Estimates from a network trained on simulations for possibly hypothetical materials (not simulated directly):

Calculations on Tl9Ca3K3Te7O24 [Cmce] with ML-r2SCAN+SOC yield a linear-in-k valence-band spin-splitting parameter of 0.000 eV Å.

With ML-HSE06+SOC, we obtain for the InAs/GaAs heterojunction, coherently strained to (001)-oriented GaAs a predicted bandgap of GaAs of 1.3 eV.

Calculations on P2TeS6 [R3] with ML-r2SCAN+rVV10 and r2SCAN yield a longitudinal d_max of 32 pC/N.

With ML-r2SCAN+rVV10, we obtain for I222 Ag2BaSnS4(001) on F-43m ZnTe(110) a potential step due to the interface dipole of -0.2 eV.